Approximate values from a learned model for materials that may not exist

crystal	symmetry	theory	result
Ba5Sb4	Cmce	ML-r²SCAN+rVV10	bulk modulus 31.1 GPa
CsRbSn2P2	P21/m	ML-HSE	estimated band gap 1.38 eV